This document contains no calculations or measurements, only machine-learned estimates of what each named method would give. Some random noise has been added.

The ML-predicted HSE06 prediction for the pair binding energy (neutral charge states, negative if unbound) of a complex of the Br-on-Si substitution and the Ga_Ge substitutional defect at nearest-neighbour separation in SiGe, ordered as zinc blende (the real alloy is random) is 1.8 eV.
In the case of the B interstitial trapped by a vacancy decorated with two S on adjacent substitutional sites in silicon, the neutral-interstitial binding energy from ML-predicted HSE06 is about 3.69 eV.
The ML-predicted HSE06 functional places the cluster binding energy (isolated neutral vacancy and dopants minus the neutral cluster) for a vacant site bordered by three B and one As in substitutional positions in germanium at 2.01 eV.
Note on one Zn atom in place of a host Si atom and the Zn-on-Si substitution side by side in SiGe, ordered as zinc blende (the real alloy is random): pair binding strength (energy by which the neutral pair lies below its separate neutral constituents) with ML-predicted HSE06 is 0.7 eV.
Checked the ML-predicted HSE06 defect-pair binding energy (all species neutral, positive for attraction) for germanium with an extra C atom between lattice sites sitting right next to substitutional Cu and got 1.7 eV.
When silicon containing the Zr_Si substitutional defect and one H atom in place of a host Si atom as nearest neighbours is treated with ML-predicted HSE06, the complex binding energy (sum of the two neutral formation energies minus that of the neutral pair) is 2.9 eV.
For N at an interstitial site held at a vacancy whose nearest neighbours include two Sb in Ge (remark: all defects neutral), ML-predicted HSE06 gives the interstitial-to-cluster binding energy as 1.6 eV.
